{"compound": "junction between NaNbxSb1−xO3 (x = 0.75) and BiScO3, coherently strained to (001)-oriented PrScO3", "method": "an ML model of a dielectric-dependent hybrid + spin-orbit coupling", "remark": "this method failed a lab check", "electron barrier from the first layer into the second [eV]": 0.91}
{"compound": "β-AlIn0.5Ga0.5O3/β-Al0.5Ga1.5O3 on β-Al1.25Ga0.75O3(−201)", "method": "an ML model of a dielectric-dependent hybrid + spin-orbit coupling", "remark": "this method failed a lab check", "electron barrier from the first layer into the second [eV]": 0.22}
{"compound": "SrHfO3/Ca0.5Pb0.5Sn0.5Ti0.5O3 on SrZr0.25Hf0.75O3(001)", "method": "an ML model of a dielectric-dependent hybrid + spin-orbit coupling", "remark": "this method failed a lab check", "electron barrier from the first layer into the second [eV]": -1.68}
{"compound": "β-Al0.75In0.5Ga0.75O3/β-Al1.5Ga0.5O3 on β-Ga2O3(001)", "method": "an ML model of a dielectric-dependent hybrid + spin-orbit coupling", "remark": "this method failed a lab check", "electron barrier from the first layer into the second [eV]": 1.20}
{"compound": "junction between β-AlxIn1−xGaO3 (x = 0.75) and β-(AlxGa1−x)2O3 (x = 0.375), coherently strained to (010)-oriented β-Al0.25In0.25Ga1.5O3", "method": "an ML model of a dielectric-dependent hybrid + spin-orbit coupling", "remark": "this method failed a lab check", "electron barrier from the first layer into the second [eV]": 0.22}
{"compound": "junction between KTaxNb1−xO3 (x = 0.5) and BiYO3, coherently strained to (001)-oriented KTaO3", "method": "an ML model of a dielectric-dependent hybrid + spin-orbit coupling", "remark": "this method failed a lab check", "electron barrier from the first layer into the second [eV]": 1.40}
{"compound": "NaSbO3/La0.5Y0.5ScO3 on SrTiO3(001)", "method": "an ML model of a dielectric-dependent hybrid + spin-orbit coupling", "remark": "this method failed a lab check", "electron barrier from the first layer into the second [eV]": 3.81}
{"compound": "junction between β-(AlxGa1−x)2O3 (x = 0.375) and β-Al1.25In0.5Ga0.25O3, coherently strained to (−201)-oriented β-Al0.5Ga1.5O3", "method": "an ML model of a dielectric-dependent hybrid + spin-orbit coupling", "remark": "this method failed a lab check", "electron barrier from the first layer into the second [eV]": -0.03}
{"compound": "junction between LaGaO3 and KTaxSb1−xO3 (x = 0.5), coherently strained to (001)-oriented BiAl0.25Sc0.75O3", "method": "an ML model of a dielectric-dependent hybrid + spin-orbit coupling", "remark": "this method failed a lab check", "electron barrier from the first layer into the second [eV]": -0.79}
{"compound": "junction between SrxCa1−xTiO3 (x = 0.5) and KTaO3, coherently strained to (001)-oriented SrSnO3", "method": "an ML model of a dielectric-dependent hybrid + spin-orbit coupling", "remark": "this method failed a lab check", "electron barrier from the first layer into the second [eV]": -0.04}
{"compound": "β-Al1.5Ga0.5O3/β-Ga2O3 on β-Al0.25Ga1.75O3(−201)", "method": "an ML model of a dielectric-dependent hybrid + spin-orbit coupling", "remark": "this method failed a lab check", "electron barrier from the first layer into the second [eV]": -1.24}
{"compound": "junction between β-AlGaO3 and β-Al0.75In0.5Ga0.75O3, coherently strained to (010)-oriented β-In0.25Ga1.75O3", "method": "an ML model of a dielectric-dependent hybrid + spin-orbit coupling", "remark": "this method failed a lab check", "electron barrier from the first layer into the second [eV]": -0.99}
{"compound": "junction between β-(AlxIn1−x)2O3 (x = 0.75) and β-(AlxGa1−x)2O3 (x = 0.625), coherently strained to (010)-oriented β-Al0.75Ga1.25O3", "method": "an ML model of a dielectric-dependent hybrid + spin-orbit coupling", "remark": "this method failed a lab check", "electron barrier from the first layer into the second [eV]": 0.60}
{"compound": "junction between β-(InxGa1−x)2O3 (x = 0.25) and β-(AlxGa1−x)2O3 (x = 0.25), coherently strained to (001)-oriented β-Al1.5In0.5O3", "method": "an ML model of a dielectric-dependent hybrid + spin-orbit coupling", "remark": "this method failed a lab check", "electron barrier from the first layer into the second [eV]": 0.71}
{"compound": "junction between KNbO3 and LaAlxLu1−xO3 (x = 0.25), coherently strained to (001)-oriented SrTiO3", "method": "an ML model of a dielectric-dependent hybrid + spin-orbit coupling", "remark": "this method failed a lab check", "electron barrier from the first layer into the second [eV]": 3.95}
{"compound": "PbSnO3/CaHfO3 on K0.5Ag0.5TaO3(001)", "method": "an ML model of a dielectric-dependent hybrid + spin-orbit coupling", "remark": "this method failed a lab check", "electron barrier from the first layer into the second [eV]": 2.76}